Estimates, from a fitted model

For each compound: ML-estimated elastic constant C11 [GPa]; ML-estimated incompressibility [gigapascals]; ML-estimated thermal expansion coefficient [×10⁻⁶ K⁻¹]; ML-estimated volume per atom [Å³]; ML-estimated formation enthalpy [eV per atom]
FeNa6Cl8 40.5 24.8 30.4 22.8 -1.90
Fe2Pt2Pd5 246 205 12.6 14.27 -0.18
ZrCd3Y3 102 60 13.1 25.6 -0.33
DyGd2P3 171 89 9.6 23.1 -1.73
Ga2Al5Sb6As 100 59 5.2 27.8 -0.29
SrH2O2 87 31.8 14.1 11.96 -2.01
CeTl3F6 56 33.1 23.9 20.0 -2.80
SrBa3O4 131 79 15.9 20.1 -2.89
NiFeAl 209 138 12.9 12.36 -0.38
DyMn3V3O12 157 104 6.4 12.99 -2.55
Pt10Mo2Gd 339 243 7.8 15.96 -0.41
lutetium bromide 42.3 17.7 22.3 33.2 -2.12
gallium vanadate 223 111 7.5 11.91 -2.29
Cd0.96Hg0.04N 164 106 11.3 14.66 0.34
Li2Tm2I2O9 100 63 19.1 13.69 -2.09
Ti0.957Si0.043O2 294 202 7.1 10.91 -3.26